Sr3Mg3AsP2F3 [P-1], Ni on Mg's site
functional: ML-r2SCAN with HSE06 band edges
remark: further charges may be stable
trap level Et − Ev (0/+1): 0.3 eV

Ca1 Ni5 O6 [C2/m]
functional: ML-r2SCAN
remark: without LO-TO splitting
top zone-centre optical mode: 539 cm-1

BiAsS3 [P21/c]
functional: ML-r2SCAN
electron effective mass m*: 0.6 m₀

Al1 Cd1 Li1 Te3 [R3m]
functional: ML-r2SCAN+rVV10
bulk modulus B: 36 GPa

Ga1 Rh12 Sn7 Th4 [P6_3/mmc]
functional: ML-PBEsol
shear modulus: 61 GPa

Co6 Fe1 Mg3(010) surface [P2_1/m]
functional: ML-r2SCAN
surface formation energy: 1.7 J m⁻²

Ca2MoO4 [Pbam]
functional: ML-r2SCAN
bulk modulus B: 137 GPa

K1 O3 V1(100) surface [P4mm], from the bulk band edges
functional: ML-r2SCAN
VBM depth below vacuum: 4.9 eV

Zn3Fe2SiS8 [P21], S migration by the vacancy mechanism, charge: -2, path: the easiest
functional: ML-HSE06 on a learned potential's paths
activation energy for migration: 1.3 eV

Ba16Li4SbTe12N3 [P1], at 300 K
functional: ML-r2SCAN
lattice thermal conductivity without isotope scattering: 0.8 W/(m·K)

Ba1 Rh2 Se4(001) surface [P2_1/m], from the bulk band edges
functional: ML-HSE06
VBM depth below vacuum: 2.7 eV

Bi [R-3m], dilute Ge solute
functional: ML-r2SCAN+rVV10
solution enthalpy referenced to the pure solute element: 0.7 eV

AgVO2F2 [P21], Mg on Ag's site
functional: ML-HSE06
remark: further charges may be stable
trap level Et − Ev (0/+1): 1.8 eV

Sc17 Th2 [R-3m]
functional: ML-r2SCAN
free-carrier plasma frequency: 1.8 eV

Hf1 K1 N1 Se1 [P2_1/c]
functional: ML-r2SCAN and r2SCAN+rVV10
optical dielectric constant: 5.6

glassy Mg0.62Hf0.38O1.38
functional: ML-r2SCAN+rVV10
remark: a learned potential made the glass
ρ: 6.2 g/cm3